| crystal | space group | method | remark | result |
|---|---|---|---|---|
| AgMg(110)/LaInO3(100) (orthorhombic perovskite type) interface | - | ML-r²SCAN+rVV10 | this method failed a lab check | W_sep 1.63 J/m² |
| Fm-3m NaCl(100) on P63/mmc K3Sb(10-10) | - | ML-r²SCAN+rVV10 | this method failed a lab check | W_sep 0.17 J/m² |
| Mg4CdS5 | C2/m, No. 12 | ML-r²SCAN+rVV10 | - | formation energy from the elements -1.50 eV/atom |
| TiZn3 on Si(111), with segregated Ge | - | ML-DFT (r2SCAN) | - | interfacial energy σ 0.55 J/m² |